Machine-learning estimates, not calculations

Interstitial Co directly beside Se on the O sublattice in corundum (Al2O3) was studied in ML-HSE06 (remark: shallow levels aren't counted), where its E(+5/+4) − E_VBM equals 0.39 eV.
Within surrogate HSE06, a nearest-neighbor pair of sulfur on the oxygen site and a C_Hf substitution in monoclinic HfO2 is found to have an association energy for C_Hf(0) + S_O(0) → C_Hf–S_O(0) of 2.68 eV.